Machine-learning estimates, not calculations

hexagonal C (0001) on an AlB2-type ThNi₂ (0001) substrate was studied in ML-predicted r2SCAN+rVV10, where its ideal work of separation equals 0.68 J m-2.
Within ML-predicted r2SCAN+rVV10, hexagonal Sc₂O₂S (0001) on a cubic SrO (100) substrate is found to have an ideal work of separation of 0.66 J m-2.
hexagonal Mg (0001) on a L12 ThRh₃ (100) substrate was studied in ML-predicted r2SCAN+rVV10, where its ideal work of separation equals 4.05 J m-2.
tetragonal Pt₃Ge (211) on a hexagonal Mg (101̄0) substrate was studied in ML-predicted r2SCAN+rVV10, where its ideal work of separation equals 3.23 J m-2.
cubic LuMg (110) on a hexagonal WC (101̄0) substrate was studied in ML-predicted r2SCAN+rVV10, where its ideal work of separation equals 4.05 J m-2.
orthorhombic ZrPtGe (101) on a D019 Ti₃Al (0001) substrate was studied in ML-predicted r2SCAN+rVV10, where its ideal work of separation equals 3.94 J m-2.
hexagonal MoSe₂ (0001) on a tetragonal BiOCl (001) substrate was studied in ML-predicted r2SCAN+rVV10, where its ideal work of separation equals 0.26 J m-2.
AlB2-type ThNi₂ (0001) on a cubic Ta₃Al₂C (110) substrate was studied in ML-predicted r2SCAN+rVV10, where its ideal work of separation equals 5.03 J m-2.
Within ML-predicted r2SCAN+rVV10, Fd-3m LiGa(111) on Fm-3m La(111) is found to have an ideal work of separation of 1.47 J m-2.
Fm-3m Pt(100) on R-3m RbErS2(10-14) was studied in ML-predicted r2SCAN+rVV10 (remark: this method failed a lab check: work of separation), where its ideal work of separation equals 1.53 J m-2.
Within ML-predicted r2SCAN+rVV10, Fm-3m LaMg3(100) on I4/mcm Cr5B3(001) is found to have an ideal work of separation of 3.01 J m-2.
Within ML-predicted r2SCAN+rVV10, cubic Ca (100) on a tetragonal TaAs (103) substrate is found to have an ideal work of separation of 1.85 J m-2.
Within ML-predicted r2SCAN+rVV10, Cmcm YSi(010) on C2/m Ni3Sn4(20-1) is found to have an ideal work of separation of 2.34 J m-2.
Within ML-predicted r2SCAN+rVV10, face-centered cubic Pt (110) on an orthorhombic Si₂N₂O (110) substrate (remark: this method failed a lab check: work of separation) is found to have an ideal work of separation of 2.05 J m-2.
Within ML-predicted r2SCAN+rVV10, rhombohedral PdCoO₂ (011̄2) on an α-NaFeO2-type KBiS₂ (101̄4) substrate (remark: this method failed a lab check: work of separation) is found to have an ideal work of separation of 0.78 J m-2.
tetragonal NbPd₃ (112) on a hexagonal BaAg₅ (112̄1) substrate was studied in ML-predicted r2SCAN+rVV10, where its ideal work of separation equals 2.47 J m-2.